BaGaAlTe4 in P4/nbm was studied in ML-DFT-HSE06, where its high-frequency dielectric constant ε∞ equals 6.61.
Si3SeO8 in P-1, No. 2 was studied in ML-r2SCAN and r2SCAN+rVV10, where its high-frequency dielectric constant ε∞ equals 2.64.
Cs2SrPuO4 in P3m1, No. 156 was studied in ML-DFT-HSE06, where its high-frequency dielectric constant ε∞ equals 3.59.
Within ML-DFT-r2SCAN, In3CdTe2 in I4132, No. 214 is found to have a high-frequency dielectric constant ε∞ of 19.6.
Within ML-DFT-HSE06, HgSrMn2O6 in P63/mmc is found to have a high-frequency dielectric constant ε∞ of 5.78.
La3YS6 in R-3, No. 148 was studied in ML-r2SCAN and r2SCAN+rVV10, where its high-frequency dielectric constant ε∞ equals 5.19.
BeGaSiN3 in P21 was studied in ML-DFT-r2SCAN, where its electronic part of the relative permittivity at the r²SCAN level equals 4.57.
Sr2In2O5 in C2/m, No. 12 was studied in ML-DFT-HSE06, where its high-frequency dielectric constant ε∞ equals 3.76.
Rb2ZnSnTe4 in I-42m, No. 121 was studied in ML-DFT-r2SCAN, where its electronic part of the relative permittivity at the r²SCAN level equals 6.53.
Within ML-DFT-HSE06, MnC6H2O4P2·2H2O in P-1, No. 2 is found to have a high-frequency dielectric constant ε∞ of 2.76.
Within ML-r2SCAN and r2SCAN+rVV10, ordered Mg0.375Zn0.375Hg0.25Se in P4/mbm, No. 127 is found to have a high-frequency dielectric constant ε∞ of 6.21.
AgLaO2 in P63/mmc was studied in ML-DFT-HSE06, where its high-frequency dielectric constant ε∞ equals 4.02.
Within ML-DFT-HSE06, Ba4InTaO8 in Cmmm, No. 65 is found to have a high-frequency dielectric constant ε∞ of 3.92.
Within ML-r2SCAN and r2SCAN+rVV10, GeO in Pmn21 is found to have a high-frequency dielectric constant ε∞ of 5.88.
Ba2SrZnAs2F2 in P-4m2 was studied in ML-DFT-r2SCAN, where its electronic part of the relative permittivity at the r²SCAN level equals 6.36.
Dy2HfO5 in Cmcm, No. 63 was studied in ML-DFT-HSE06, where its high-frequency dielectric constant ε∞ equals 3.39.